{"formula": "monolayer MoSSe (S side down) on TiSe2", "xc": "ML-r²SCAN+rVV10", "unrelaxed work of adhesion [J m⁻²]": 0.28}
{"formula": "GdZn5Bi2AtS4O5", "sg": "P4/mmm", "xc": "ML-r2SCAN", "estimated band gap [eV]": 0.95}